Rough figures, taken from calculations and perturbed at random.

Applied to Mg on Sc's site next to a vacancy of Sc in cubic Sc2O3 (Ia-3), approximate HSE06 gives the binding energy Eb for neutral defects (energy released on pairing) as about 1.3 eV.
In the case of the Ga–vacancy pair moving on the Y sublattice in bixbyite yttrium oxide (-3 charge state), the maximum E_saddle among steps that move the dopant from approximate HSE06 is about 1.52 eV.
The approximate r²SCAN value of the energy barrier for three-dimensional migration for Ti_i diffusion in bixbyite yttrium oxide (+2 charge state, unpaired electrons: 2) is 2.0 eV.
Q: What is the approximate HSE06 binding energy Eb for (Ca_Al–Vac_Al)^{••} formed from Ca_Al^{×} + Vac_Al^{••} (energy released on pairing) for an Al vacancy defect next to Ca substituting for Al in corundum (alumina) (remark: Ca_Al–v_Al(+2) can rearrange into a lower defect; the host may rearrange around Ca_Al–v_Al(+2); Ca_Al–v_Al can rearrange into a lower defect; v_Al(+2) can rearrange into a lower defect; the host may rearrange around v_Al(+2); v_Al can rearrange into a lower defect)? A: about 0.96 eV.
For reference, the approximate HSE06 (2−/0) level relative to the valence band maximum for interstitial N next to interstitial N in 4H-silicon carbide is about 2.82 eV.
Result for sulfur occupying the phosphorus site at the boundary between the In0.5Al0.5P layer and the underlying In0.5Ga0.5P(001) (impurity sheet density 1.55×10¹⁴ cm⁻²), approximate r²SCAN level, relative energy (P site in bulk-like In0.5Ga0.5P vs. main interface site): 0.0 eV.
Approximate r2SCAN (Ansatz, relaxing) puts the grain boundary segregation energy per defect for a Σ27(115) grain boundary in Cu with C in hole 1 and C for its roomy atom and its tight atom taken out at -1.57 eV.
Using approximate HSE06 (VASP, unrelaxed, k points: 2), we find that the ΦBn shift for sample 1 of the Si/amorphous Ti0.62Si0.38 junction with Si replaced by As at site 8 of the film (neighbour shell of 6 Ti and 2 Si) is -0.09 eV.
The approximate HSE06 relative energy of the interface interstitial (main interface site as zero) for O (interstitial) at the boundary between the Si0.5Ge0.5 layer and the underlying Si(111) (impurity sheet density 1.95×10¹⁴ cm⁻²) (remark: the alloy is an ordered stand-in) is 0.0 eV.
